Estimates for ideal, clean interfaces

When a hexagonal Nb₂GaC (0001)/trigonal MgBr₂ (0001) stack is calculated with surrogate r2SCAN+rVV10 (remark: this method failed a lab check: work of separation), the work of separation is 0.27 J/m². We ran surrogate r2SCAN+rVV10 on a cubic Nb (110)/rhombohedral RbErS₂ (0001) stack (remark: this method failed a lab check: work of separation) and found that its work of separation is 0.27 J/m². When Pm-3m TbZn(111) on Fm-3m Rh(100) is calculated with surrogate r2SCAN+rVV10, the work of separation is 4.5 J/m². We ran surrogate r2SCAN+rVV10 on an orthorhombic FeAs₂ (010)/orthorhombic InGaN₂ (010) [wurtzite (10-10)] stack and found that its work of separation is 1.12 J/m². We ran surrogate r2SCAN+rVV10 on a cubic TiN (100)/tetragonal MgGeAs₂ (001) stack (remark: this method failed a lab check: work of separation) and found that its work of separation is 1.03 J/m². When an orthorhombic GeS (100)/tetragonal CuAlTe₂ (001) stack is calculated with surrogate r2SCAN+rVV10, the work of separation is 0.28 J/m². When a Rh (001)/MoSi₂ (101) stack is calculated with surrogate r2SCAN+rVV10 (remark: this method has passed no lab check, and failed one on pairs that react), the work of separation is 5.11 J/m². When an orthorhombic Fe₃Al₂Si₄ (010)/tetragonal ZrO₂ (100) stack is calculated with surrogate r2SCAN+rVV10 (remark: this method failed a lab check: work of separation), the work of separation is 2.61 J/m². When a tetragonal VNi₃ (001)/orthorhombic Ca₂Si (001) stack is calculated with surrogate r2SCAN+rVV10 (remark: this method failed a lab check: work of separation), the work of separation is 2.6 J/m². We ran surrogate r2SCAN+rVV10 on a tetragonal TiAl (101)/cubic CuAu₃ (110) stack and found that its work of separation is 3.24 J/m². We ran surrogate r2SCAN+rVV10 on a hexagonal NbAu₂ (112̄0)/trigonal PtSe₂ (0001) stack and found that its work of separation is 1.33 J/m². We ran surrogate r2SCAN+rVV10 on a hexagonal NbAu₂ (101̄0)/rhombohedral KErS₂ (101̄4) stack (remark: this method failed a lab check: work of separation) and found that its work of separation is 1.65 J/m². When Fdd2 Ag2O3(010) on Pna21 ZnGeN2(010) is calculated with surrogate r2SCAN+rVV10, the work of separation is 2.43 J/m². When a tetragonal MoO₂ (100)/tetragonal NbRu (101) stack is calculated with surrogate r2SCAN+rVV10, the work of separation is 2.77 J/m². We ran surrogate r2SCAN+rVV10 on a cubic LuIr₂ (111)/hexagonal Pt₂Si₃ (0001) stack and found that its work of separation is 3.87 J/m². We ran surrogate r2SCAN+rVV10 on a Mo (110)/MgSiN₂ (100) stack (remark: this method failed its lab check) and found that its work of separation is 2.54 J/m². We ran surrogate r2SCAN+rVV10 on R-3m Ba3Nb2O8(0001) on P63/m Si3N4(10-10) and found that its work of separation is 1.76 J/m². We ran surrogate r2SCAN+rVV10 on a monoclinic TaAs₂ (201̄)/tetragonal IrO₂ (100) stack and found that its work of separation is 2.5 J/m². When a cubic Au (100)/cubic LaSe (100) stack is calculated with surrogate r2SCAN+rVV10, the work of separation is 1.98 J/m². When an orthorhombic TiB (101)/cubic TaC (100) stack is calculated with surrogate r2SCAN+rVV10, the work of separation is 3.44 J/m². When P-6m2 ZrTe(10-10) on Pnma CaSnO3(010) is calculated with surrogate r2SCAN+rVV10 (remark: this method failed a lab check: work of separation), the work of separation is 0.45 J/m². When a hexagonal Co (0001)/cubic Li (100) stack is calculated with surrogate r2SCAN+rVV10, the work of separation is 2.15 J/m². When a cubic HfMo₂ (100)/monoclinic HfSe₃ (101̄) stack is calculated with surrogate r2SCAN+rVV10 (remark: this method failed a lab check: work of separation), the work of separation is 3.4 J/m². We ran surrogate r2SCAN+rVV10 on a cubic TbMg (100)/cubic ThN (111) stack and found that its work of separation is 2.43 J/m².